Estimates, from a fitted model

# ML-estimated enthalpy of formation [eV/atom]; ML-estimated average volume per atom [Å³ per atom]; ML-estimated nanoindentation hardness [GPa]; ML-estimated rigidity [gigapascals]
SiO (silicon monoxide) | -2.12, 15.57, 10.3, 35.9
Tl2NaGdCl6 | -1.91, 28.5, 0.70, 9.3
Na2SnF6 (sodium hexafluorostannate) [Fm-3m] | -2.90, 14.47, 1.24, 16.5
Sr3SiCl10 | -2.39, 26.8, 1.06, 11.6
EuHO2 | -2.60, 11.65, 6.3, 43.6
RhSrBr5 | -1.31, 30.7, 0.93, 8.1
BiHI4 | -0.28, 36.0, 0.68, 6.5
NaSb4F13 | -2.46, 16.09, 1.66, 12.4
Ti2Sn5 | -0.31, 21.5, 3.17, 49.0
OsY3 | -0.26, 26.6, 2.58, 29.3
Cr1.04Al0.96O3 | -2.89, 9.05, 21.6, 140
GaSmO3 | -3.09, 11.34, 10.1, 92
Cr2Rb3BrO10 | -1.65, 17.74, 1.69, 11.0
CuPb | 0.04, 20.3, 1.88, 24.8
Co9.5Mo3.5 | -0.04, 11.77, 7.0, 112
SnTi4 | -0.30, 17.76, 5.1, 47.6
Nd0.5In0.5CoO2.985 | -2.09, 10.74, 11.5, 76
Mn2GeN2O2 [P-3m1] | -1.11, 12.38, 7.4, 51
SrCl2O6 | -0.87, 15.37, 1.27, 12.4
CaCs2O2 | -2.03, 24.0, 1.91, 14.8
HgNd4O7 | -3.19, 15.51, 6.2, 51
CaIr3 | -0.31, 16.92, 5.8, 79
GdF2 | -3.83, 15.05, 4.35, 35.0
Mn3Cr2(SiS4)3 | -0.95, 19.09, 3.98, 32.9
Cr3O2 | -1.42, 10.56, 10.1, 84
PdK2 | -0.04, 36.3, 0.54, 5.7
AuAg2F5 | -1.12, 15.02, 1.47, 11.3
Mo3Co2Al4O14 | -2.52, 10.06, 13.0, 88
Zn0.96Cu0.04O | -1.77, 11.92, 4.95, 43.3
Eu3Tl4 | -0.49, 30.7, 0.98, 17.3
WO2(BrO3)2 | -0.50, 15.05, 2.48, 16.5
ErOF (erbium oxyfluoride) | -4.23, 12.77, 6.0, 74